ML-r2SCAN with HSE06's shift predicts that amorphous Ti49Ge22Ga22S7 oxide (remark: a learned potential made the glass; this method failed a lab check) has a RI at 633 nm of 2.037.

ML-r2SCAN gives CrCuP2Se6 (#5) a mean atomic volume of 23.0 Å3/atom.